{"formula": "Ni2Sb2Se5", "sg": "C2/m", "xc": "ML-r²SCAN+rVV10", "shear modulus of elasticity [GPa]": 16.3}
{"formula": "Sn (100) contact on SrO (100)", "xc": "ML-r²SCAN+rVV10 with HSE06 band edges", "remark": "this method failed a lab check", "ΦBn [eV]": 1.96}